Estimated by a model fitted to DFT

cubic Al (111) on tetragonal ZrSiSe (001) by ML-predicted r2SCAN+rVV10 -> work of separation (WoS) 0.61 J/m^2